Machine-learning estimates, not calculations

4H-SiC (P63mc), N on C's site next to Na on Si's site
functional: ML-predicted HSE06
pair binding energy for N$_{C}^{•}$ + Na$_{Si}$′′ -> (N$_{C}$-Na$_{Si}$)′ (positive if bound): 2.36 eV

calcium fluoride CaF$_2$ (Fm$\bar{3}$m), Sc–Mg defect pair (ScCa–MgCa)
functional: ML-predicted HSE06
pair binding energy for Mg$_{Ca}^{•}$ + Sc$_{Ca}^{•}$ -> (Mg$_{Ca}$-Sc$_{Ca}$)$^{••}$ (positive if bound): -0.13 eV